# Estimates from a network trained on simulations (not first-principles results)

Formula	Symmetry	System	Method	Remark	Result
amorphous Si54P27Ta19 oxide	-	-	ML-r2SCAN with HSE06's shift	a learned potential made the glass; this method failed a lab check	estimated Tauc gap 5.26 eV
Ca₅Ta₆Ga₂Co₆Au₄	P3m1, no. 156	-	ML-r²SCAN	-	bulk modulus 106 GPa
Hg₂GeSiP₄(110)	I4̄, no. 82	-	ML-r²SCAN	-	ΔE_F* (r2SCAN) -0.95 eV
glassy 79.4GeO₂·14.8SiO₂·5.8Bi₂O₃	-	-	ML-r2SCAN with HSE06's shift	a learned potential made the glass; this method failed a lab check	estimated Tauc gap 4.92 eV
YbZn₅	P6/mmm, no. 191	-	ML-r2SCAN+rVV10	-	ΔHf -0.31 eV per atom
YHf₇S₁₂	C2/m, no. 12	-	ML-r²SCAN	-	unscreened plasma frequency 3.35 eV
Sc₄AlB₆	Cmmm, no. 65	-	ML-r²SCAN	-	estimated bandgap energy 0.00 eV
La0.5Bi0.5Ga0.25Sc0.75O3/BiScO3 on LaInO3(001)	-	-	an ML model of a dielectric-dependent hybrid+SOC	this method failed a lab check	band offset VBM(La₀.₅Bi₀.₅Ga₀.₂₅Sc₀.₇₅O₃) − VBM(BiScO₃) -0.09 eV
C₄H₆TiSe₅	Pna2₁, no. 33	-	ML-r2SCAN+U+rVV10	-	electron band mass 5.8 m_e
Ho3Ga5O12	Pmma	-	ML-r2SCAN+U	without LO-TO splitting	ω_max(Γ) 763 cm⁻¹
CaAl₁₂Ni₈Au₄	I4/mmm, no. 139	-	ML-GGA-PBEsol	-	ΔHf -0.60 eV per atom
Hf3Ru2Ir	P4/mmm	-	ML-r²SCAN	-	unscreened plasma frequency 4.39 eV
Rh16Pt7Ge	Cm	-	ML-r²SCAN	-	ΔHf -0.05 eV per atom
LiAgZnSiO₄(100)	I4̄, no. 82	-	ML-r²SCAN	-	surface energy γ 1.04 J m⁻²
BaBS₃	P1, no. 1	neutral vacant S site, under sulfur-rich conditions	ML-r²SCAN	-	E_f 0.65 eV
a-Al₂O₃ covered by HfZr	-	-	ML-r²SCAN	a learned potential made the glass; this method failed a lab check	EWF 3.69 eV